Estimates for ideal, clean interfaces

At the estimated r2SCAN+rVV10 level, Im-3m Fe(111) on I-42m Ag2BaGeS4(100) (remark: this method failed a lab check: work of separation) shows an ideal work of separation of 1.65 J m-2.
According to estimated r2SCAN+rVV10, the WO3(−101)/Pb(001) interface (remark: this method failed a lab check: a work of adhesion's change between two substrates) has an ideal work of separation of 0.61 J m-2.
According to estimated r2SCAN+rVV10, Fm-3m RbI(100) on P21/m ZrSe3(001) has an ideal work of separation of 0.25 J m-2.
According to estimated r2SCAN+rVV10, Cmcm SnSe(010) on Fm-3m MgS(100) has an ideal work of separation of 0.4 J m-2.
According to estimated r2SCAN+rVV10, a film of PtSe2(0001) [P-3m1] on TmIn3(111) [Pm-3m] has an ideal work of separation of 1.05 J m-2.
According to estimated r2SCAN+rVV10, P63/mmc Sc2O2S(0001) on R-3m MgB9N(0001) has an ideal work of separation of 1.2 J m-2.
At the estimated r2SCAN+rVV10 level, a film of NbGe2(10-10) [P6_222] on Ti5Si4(001) [P4_12_12] shows an ideal work of separation of 3.4 J m-2.
According to estimated r2SCAN+rVV10, a film of TbTe(100) [Fm-3m] on ZrO2(100) [Pca2_1] (remark: this method failed a lab check: work of separation) has an ideal work of separation of 1.06 J m-2.
At the estimated r2SCAN+rVV10 level, the Hf-terminated SrHfO3(010)/CoAl(110) interface (remark: this method failed a lab check: a work of adhesion's change between two substrates) shows an ideal work of separation of 1.3 J m-2.
According to estimated r2SCAN+rVV10, a film of ThIr5(0001) [P6/mmm] on WB2(0001) [P6_3/mmc] has an ideal work of separation of 6.83 J m-2.
At the estimated r2SCAN+rVV10 level, a film of LaMg2(100) [Fd-3m] on ZrN(100) [Fm-3m] shows an ideal work of separation of 1.8 J m-2.
At the estimated r2SCAN+rVV10 level, a film of YSi(001) [Cmcm] on Ag(100) [Fm-3m] shows an ideal work of separation of 1.85 J m-2.
According to estimated r2SCAN+rVV10, a film of CrB(010) [Cmcm] on CaGa4O7(100) [C2/c] (remark: this method failed a lab check: work of separation) has an ideal work of separation of 2.61 J m-2.
According to estimated r2SCAN+rVV10, a film of NiTe2(0001) [P-3m1] on Ga(100) [Cmce] has an ideal work of separation of 0.72 J m-2.
At the estimated r2SCAN+rVV10 level, a film of TaN(10-11) [P-62m] on NbSe3(001) [P2_1/m] shows an ideal work of separation of 1.33 J m-2.
According to estimated r2SCAN+rVV10, a film of RhSi(100) [P2_13] on Pd(110) [Fm-3m] has an ideal work of separation of 3.61 J m-2.
At the estimated r2SCAN+rVV10 level, a film of SrMg2N2(0001) [P-3m1] on PdF4(100) [Fdd2] shows an ideal work of separation of 4.56 J m-2.
According to estimated r2SCAN+rVV10, a film of VTc(110) [Pm-3m] on Gd2O3(110) [Ia-3] (remark: this method failed a lab check: work of separation) has an ideal work of separation of 2.17 J m-2.
At the estimated r2SCAN+rVV10 level, a film of PrCd(100) [Pm-3m] on AlO2H(100) [Pnma] (remark: this method failed a lab check: work of separation) shows an ideal work of separation of 0.74 J m-2.
At the estimated r2SCAN+rVV10 level, a film of NiMnSb(100) [F-43m] on MgAg(100) [Pm-3m] shows an ideal work of separation of 2.37 J m-2.
At the estimated r2SCAN+rVV10 level, Cmcm CaTi2O4(001) on Pm-3m Cu3Au(110) shows an ideal work of separation of 1.53 J m-2.
According to estimated r2SCAN+rVV10, a film of Na2Te(110) [Fm-3m] on RbYS2(10-14) [R-3m] has an ideal work of separation of 0.34 J m-2.
At the estimated r2SCAN+rVV10 level, Pm-3m BaNbO3(100) on P4/nmm LaOCl(001) (remark: this method failed a lab check: work of separation) shows an ideal work of separation of 0.96 J m-2.
According to estimated r2SCAN+rVV10, a film of YbHg(111) [Pm-3m] on BaF2(111) [Fm-3m] (remark: this method failed a lab check: work of separation) has an ideal work of separation of 0.88 J m-2.
According to estimated r2SCAN+rVV10, a film of CuInS2(101) [I-42d] on Cu2ZnGeSe4(101) [I-42m] has an ideal work of separation of 1.64 J m-2.
At the estimated r2SCAN+rVV10 level, a film of TaNi3(010) [Pmmn] on Ta(111) [Im-3m] shows an ideal work of separation of 5.76 J m-2.
At the estimated r2SCAN+rVV10 level, a film of La(110) [Fm-3m] on TiIr3(110) [Pm-3m] shows an ideal work of separation of 4.46 J m-2.
At the estimated r2SCAN+rVV10 level, the W2C(101)/Ni(111) interface (remark: this method has passed no lab check, and failed one on pairs that react) shows an ideal work of separation of 4.28 J m-2.
At the estimated r2SCAN+rVV10 level, a film of Au(100) [Fm-3m] on SnSe(010) [Cmcm] (remark: this method failed a lab check: work of separation) shows an ideal work of separation of 1.23 J m-2.
According to estimated r2SCAN+rVV10, a film of Pd4S(100) [P-42_1c] on CoCr2O4(111) [Fd-3m] (remark: this method failed a lab check: work of separation) has an ideal work of separation of 1.92 J m-2.
According to estimated r2SCAN+rVV10, a film of WC(11-20) [P-6m2] on As(0001) [R-3m] has an ideal work of separation of 1.82 J m-2.
At the estimated r2SCAN+rVV10 level, C2/m NbSb2(001) on Fd-3m MgAl2O4(111) (remark: this method failed a lab check: work of separation) shows an ideal work of separation of 2.26 J m-2.